Surrogate-model predictions

[ML-predicted HSE06] polar orthorhombic HfO2, Te atom occupying an O site next to an Y_Hf substitution: equilibrium binding energy at mid-gap = 0.22 eV
[surrogate HSE06] 4H-SiC, complex of Sc at a Si site and an extra, interstitial Si atom: pair binding energy (Sc_Si(-1) + Si_i(+1) → Sc_Si–Si_i(0)) = 1.1 eV
[ML-estimated HSE06] ZrSiO4 (I41/amd), Hf on Zr's site next to interstitial Li (remark: shallow levels aren't counted): charge transition level (-1/-2) below the conduction band minimum = 0.03 eV
[surrogate HSE06] α-quartz SiO2, complex of a Be_Si substitution and Lu on the Si site: binding energy (positive if they attract) (Fermi level at the valence band's top) = 2.46 eV
[ML-estimated HSE06] cubic AlAs, vacancy on the Al site beside Fe on the Al site: binding energy (positive if they attract) (Fermi level at mid-gap) = 0.29 eV
[estimated r2SCAN] MoS2 (P63/mmc), Ta(i), q = +5, bulk 2H: long-range migration barrier = 1.54 eV
[ML-HSE06] β-Si3N4, Ga occupying one Si site with one Ge atom in place of a host Si atom as its nearest neighbour: binding energy (attraction positive) for Ga_Si(-1) + Ge_Si(-2) → Ga_Si–Ge_Si(-3) = -0.85 eV
[ML-HSE06] zinc-blende InP, one Co atom in an interstitial position immediately neighbouring the P-on-In substitution (remark: shallow levels aren't counted): energy of the +3/+2 transition above the valence band top = 0.21 eV